Machine-learning estimates, not calculations

[ML-predicted r²SCAN] ordered zinc-blende Si₀.₅Ge₀.₅ in F-43m, No. 216, Ru hopping between interstitial positions, q = +2: migration barrier = 1.27 eV
[surrogate HSE06] AlN in P63mc, P migration by the vacancy mechanism, wurtzite, on N's site, paired with a vacancy of N, charge +3: migration barrier = 3.14 eV
[estimated HSE06] wurtzite ZnO in P63mc, B on Zn's site next to N on O's site (remark: shallow levels aren't counted): charge-state transition level (+1/0) referenced to the VBM = 0.68 eV
[estimated r²SCAN] zinc-blende ZnTe in F-43m, No. 216, Zr hopping between interstitial positions, q = 0: migration barrier = 1.36 eV
[surrogate r²SCAN] hexagonal La₂O₃ in P-3m1, No. 164, Pd hopping between interstitial positions, q = 0: migration barrier = 0.68 eV
[ML-estimated r²SCAN] CdTe in F-43m, Br migration by the interstitial mechanism, zinc-blende, charge -1: migration barrier = 0.81 eV
[ML-estimated HSE06] h-BN in P6₃/mmc, No. 194, pair made of Hf at the B position and a B vacancy defect (Hf(B)–v(B)) (remark: shallow levels aren't counted): charge-state transition level (0/-1) under the CBM = 2.66 eV
[ML-predicted HSE06] rutile SnO₂ in P4₂/mnm, No. 136, pair made of S at the O position and a Sn vacancy defect (S(O)–v(Sn)) (remark: shallow levels aren't counted): charge-state transition level (+4/+3) under the CBM = 1.79 eV